A fitted model's guesses for materials that may not exist (not calculations):

| formula | symmetry | theory | result |
|---|---|---|---|
| Nb14CuSn | Cmmm, orthorhombic | ML-r²SCAN | DOS at E_F with SOC 1.0 per eV per atom |
| Sn3Te4 | C2/m, monoclinic | ML-r²SCAN+rVV10 | bulk resistivity times mean free path along the axis where the product is largest 37 ×10⁻¹⁶ Ω m² |
| RbPt2F5 | Imma | ML-r²SCAN and HSE06 | electronic polarizability 13 Å³ per formula unit |
| YZn3 | Pm-3m | ML-r²SCAN | unscreened Drude plasma energy 6.1 eV |